## Ba(As3)H [P21/m]
ML-r²SCAN results
remark: without LO-TO splitting
highest-frequency Γ mode without LO–TO splitting: 1943 1/cm

## Mg2HfVMo4 [R-3m]
ML-r²SCAN results
compression modulus: 138 GPa

## Pm-3m HfRu(111) on P63/mmc GaSe(0001)
ML-r²SCAN+rVV10 with HSE06 band edges results
remark: this method failed a lab check
electron injection barrier: 0.82 eV

## SrCa2Ni2Sn4Rh2 [P3m1, No. 156]
ML-r²SCAN+rVV10 results
formation energy: -0.55 eV atom⁻¹

## La0.5Bi0.5Al0.5Sc0.5O3/YGaO3 heterojunction, (001) orientation, at the in-plane lattice constant of SrTiO3
an ML model of a dielectric-dependent hybrid + spin-orbit coupling results
remark: this method failed a lab check
valence band offset of La0.5Bi0.5Al0.5Sc0.5O3 with respect to YGaO3: 0.81 eV

## Ba8N2S [C2/m]
ML-r²SCAN+rVV10 results
formation energy: -0.73 eV atom⁻¹

## glassy Si0.61Al0.39O1.6N0.14
an ML model of a learned potential results
mass density (ρ): 2.49 g/cc

## glassy O83H17 (at.%, density 2.646 g/cm³)
ML-r²SCAN+rVV10 results
remark: a learned potential made the glass
Young modulus: 197 GPa